Task: estimate the ML-DFT (r2SCAN) result for TaCoB4 (P6/mmm).
Answer: ΔEf -0.35 eV/atom

Q: What does ML-r2SCAN+rVV10 with HSE06 band edges give for Fm-3m PtIn2(110) on I4/mmm Ba2ZrO4(001) (remark: this method failed a lab check)?
A: The barrier height ΦBn is 1.70 eV.